Estimated by a model fitted to DFT

cubic yttria (Ia-3), Fe-Zr pair (Fe_i–Zr_Y) by ML-estimated HSE06 => complex binding energy (positive if bound) for (Zr_Y–Fe_i)^- formed from Zr_Y^- + Fe_i^0 0.52 eV
sphalerite (zinc sulphide), Cu-Ag pair (Cu_i–Ag_Zn) by ML-estimated HSE06 (remark: shallow levels aren't counted) => transition level (0/2-) above E_v 3.35 eV
ordered Hf0.5Zr0.5O2 (Pc), N-Al pair (N_i–Al_Zr), modeled as an ordered alloy by surrogate HSE06 (remark: shallow levels aren't counted) => donor level (+/0) below E_c 3.01 eV
wurtzite zinc oxide (P63mc), vacancy-assisted diffusion of substitutional Nb on Zn sites, +1 charge state by estimated r²SCAN => migration barrier 1.71 eV
c-indium(III) oxide, vacancy-W pair (V_O–W_In) by ML-HSE06 => complex binding energy (positive if bound) for (W_In–V_O)^3+ formed from W_In^3+ + V_O^+ + e⁻ -0.16 eV
molybdenite (molybdenum disulphide) (P63/mmc), O-Ti pair (O_i–Ti_Mo) by ML-HSE06 (remark: shallow levels aren't counted) => double acceptor level (-/2-) below E_c 0.67 eV
monoclinic hafnia, Mn-Ca pair (Mn_i–Ca_Hf) by ML-predicted HSE06 (remark: shallow levels aren't counted) => triple donor level (3+/2+) above E_v 0.86 eV
wurtzite gallium nitride (P63mc), Re-Al pair (Re_Ga–Al_Ga) by ML-HSE06 => complex binding energy (positive if bound) for (Al_Ga–Re_Ga)^+ formed from Al_Ga^0 + Re_Ga^+ 0.01 eV
monoclinic zirconium dioxide, zirconium divacancy (V_Zr–V_Zr) by surrogate HSE06 => complex binding energy (positive if bound) for (V_Zr–V_Zr)^0 formed from V_Zr^0 + V_Zr^0 1.06 eV
zincblende cadmium telluride (F-43m), diffusion of interstitial Ge, +2 charge state by ML-predicted HSE06 => migration barrier 0.85 eV
4H-silicon carbide (P63mc), S-Pt pair (S_C–Pt_C) by surrogate HSE06 (remark: shallow levels aren't counted) => donor level (+/0) below E_c 1.07 eV
Si2N2O (Cmc21), Sc on Si's site next to Zn on Si's site by estimated HSE06 (remark: shallow levels aren't counted) => double acceptor level (-/2-) above E_v 1.93 eV
w-aluminum nitride, C-Mn pair (C_i–Mn_Al) by ML-HSE06 (remark: shallow levels aren't counted) => donor level (+/0) above E_v 2.11 eV
zircon-type ZrSiO4, Ti-B pair (Ti_Zr–B_Si) by estimated HSE06 (remark: shallow levels aren't counted) => donor level (+/0) above E_v 0.52 eV
anatase TiO2 (I41/amd), S on O's site next to interstitial Fe by ML-predicted HSE06 => complex binding energy (positive if bound) for neutral pair from neutral constituents 0.01 eV
cubic Sc2O3 (Ia-3), Si on O's site next to interstitial C by ML-estimated HSE06 (remark: shallow levels aren't counted) => transition level (4+/2+) above E_v 2.31 eV
rutile tin dioxide (P42/mnm), C-Cd pair (C_i–Cd_Sn) by estimated HSE06 => complex binding energy (positive if bound) for (Cd_Sn–C_i)^3+ formed from Cd_Sn^- + C_i^4+ 3.28 eV
2H-tungsten disulfide, Ti-Hf pair (Ti_W–Hf_W) by ML-HSE06 => complex binding energy (positive if bound) for neutral pair from neutral constituents 0.1 eV
cubic calcium fluoride, C-W pair (C_i–W_Ca) by ML-predicted HSE06 (remark: shallow levels aren't counted) => donor level (+/0) below E_c 3.56 eV
BeO (P63mc), S migration by the interstitial mechanism, wurtzite, charge +2 by surrogate r²SCAN => migration barrier 1.86 eV
magnesium oxide (MgO) (Fm-3m), F-Br pair (F_O–Br_O) by estimated HSE06 => complex binding energy (positive if bound) for neutral pair from neutral constituents 1.27 eV
monoclinic gallium(III) oxide, Zn-P pair (Zn_Ga–P_O) by ML-HSE06 => complex binding energy (positive if bound) for (P_O–Zn_Ga)^2- formed from P_O^- + Zn_Ga^- -0.45 eV
zincblende Si0.5Ge0.5, S-B pair (S_Si–B_Si), modeled as an ordered alloy by estimated HSE06 => complex binding energy (positive if bound) for (B_Si–S_Si)^+ formed from B_Si^- + S_Si^2+ 0.55 eV
alpha-quartz silica (P3221), Mg-Li pair (Mg_Si–Li_Si) by estimated HSE06 => complex binding energy (positive if bound) for (Li_Si–Mg_Si)^5- formed from Li_Si^3- + Mg_Si^2- -3.21 eV
diamond-cubic silicon (Fd-3m), diffusion of interstitial Pd, +1 charge state by ML-r²SCAN => migration barrier 0.29 eV
rhombohedral LAO, complex formed by vanadium in an interstitial position and Ge incorporated on the La sublattice by surrogate HSE06 => complex binding energy (positive if bound) for (Ge_La–vanadium_i)^4+ formed from Ge_La^+ + vanadium_i^3+ 0.9 eV
zincblende zinc selenide (F-43m), vacancy-assisted diffusion of substitutional As on Se sites, +1 charge state by ML-predicted r²SCAN => migration barrier 1.62 eV
beta-silicon nitride, Re-C pair (Re_Si–C_Si) by ML-estimated HSE06 => complex binding energy (positive if bound) for Fermi level in the middle of the gap 0.85 eV
ZB gallium arsenide, H-Fe pair (H_i–Fe_i) by ML-HSE06 => complex binding energy (positive if bound) for Fermi level at the valence band maximum -0.17 eV
hafnium silicate (HfSiO4) (I41/amd), H-Zn pair (H_i–Zn_Hf) by ML-predicted HSE06 (remark: shallow levels aren't counted) => transition level (-/3-) above E_v 5.93 eV
zincblende gallium phosphide (F-43m), Zn-Lu pair (Zn_Ga–Lu_Ga) by surrogate HSE06 => complex binding energy (positive if bound) for (Lu_Ga–Zn_Ga)^- formed from Lu_Ga^0 + Zn_Ga^- 0.03 eV
fluorite-type nickel disilicide (Fm-3m), vacancy-assisted diffusion of substitutional Se on Si sites by ML-predicted r²SCAN => migration barrier 1.64 eV